Estimates for ideal, clean interfaces

At the ML-predicted r²SCAN+rVV10 level, Immm Sr2PdO3(101) on R-3m NaInS2(10-11) shows a work of separation per unit area of 1.29 J m⁻². At the ML-predicted r²SCAN+rVV10 level, Pmmn TaNi3(010) on Pm-3m NiAl(111) shows a work of separation per unit area of 4.29 J m⁻².